Within ML-r2SCAN with hybrid band edges, Ge covered by a-MgO₀.₆₁N₀.₂₆ (remark: a learned potential made the glass; this method failed a lab check) is found to have an electron barrier of 1.2 eV.
Within ML-r2SCAN with hybrid band edges, amorphous Ti0.9Zr0.1O1.71N0.19 on GaN (remark: a learned potential made the glass; this method failed a lab check) is found to have an electron barrier of 0.4 eV.
GaN covered by a-Sc₀.₈Sb₀.₂O₁.₇ was studied in ML-r2SCAN with hybrid band edges (remark: a learned potential made the glass; this method failed a lab check), where its electron barrier equals 1.4 eV.
Within ML-r2SCAN with hybrid band edges, amorphous Ta0.9Zn0.1O2.35 on GaN (remark: a learned potential made the glass; this method failed a lab check) is found to have an electron barrier of 1.3 eV.